Estimates for ideal, clean interfaces

ML-estimated r2SCAN+rVV10 run on cubic LiTl(100)/hexagonal MoSe₂(0001) stack (remark: this method failed a lab check: work of separation) finished: work of separation = 0.92 J/m²
ML-estimated r2SCAN+rVV10 run on tetragonal Ti₅Te₄(100)/hexagonal Cr₂AlC(0001) stack finished: work of separation = 1.84 J/m²
ML-estimated r2SCAN+rVV10 run on cubic RbH(100)/cubic AgBr(100) stack finished: work of separation = 0.78 J/m²
ML-estimated r2SCAN+rVV10 run on P63/mcm Zr5Al3C(10-11) on Pnma PtSi(101) finished: work of separation = 3.55 J/m²
ML-estimated r2SCAN+rVV10 run on trigonal PtSe₂(0001)/cubic AgI(110) stack (remark: this method failed a lab check: work of separation) finished: work of separation = 0.22 J/m²
ML-estimated r2SCAN+rVV10 run on orthorhombic ScGe(010)/rhombohedral BaGeF₆(01-12) stack (remark: this method failed a lab check: work of separation) finished: work of separation = 0.95 J/m²
ML-estimated r2SCAN+rVV10 run on Pnma PtSi(100) on Cmcm NbB(001) finished: work of separation = 3.73 J/m²
ML-estimated r2SCAN+rVV10 run on cubic Al(100)/hexagonal CdBr₂(0001) [4H polytype] stack (remark: this method failed a lab check: work of separation) finished: work of separation = 0.23 J/m²